Rough figures, taken from calculations and perturbed at random.

Question: For P-31c Ti3O(10-10) on Fm-3m TbN(100) (remark: this method failed a lab check: work of separation), what is the ideal work of separation in approximate r2SCAN+rVV10? Answer: about 3.61 J m⁻².
For V_Al-mediated Y_Al diffusion in monoclinic Al2O3 (C2/m, no. 12, θ-phase, charge state -3), the approximate r²SCAN upper limit of the migration energy for three-dimensional diffusion is about 3.6 eV.
The approximate HSE data give the association energy for neutral pair from neutral constituents (energy released on pairing) for hydrogen in an interstitial position next to the oxygen self-interstitial in monoclinic InGaZnO4 (P2/m, no. 10, an ordered alloy) as about 0.60 eV.
Property: upper limit of the migration energy for three-dimensional diffusion; system: P migration by the interstitial mechanism in InGaAs2 (P-4m2, ordered zinc-blende, charge +1); approximate r²SCAN value: about 0.87 eV.
For reference, the approximate HSE association energy for neutral pair from neutral constituents (energy released on pairing) for Ba on Hf's site next to Lu on Hf's site in monoclinic HfO2 (P21/c) (remark: the host may rearrange around Ba_Hf–Lu_Hf(0); the host may rearrange around Ba_Hf(0)) is about 1.5 eV.
